{"compound": "junction between NaTaO3 and Ba0.5Pb0.5TiO3, strained to LSAT (001)", "method": "an ML model of a dielectric-dependent hybrid with spin–orbit coupling", "remark": "this method failed a lab check", "electron barrier from the first layer into the second [eV]": -0.6}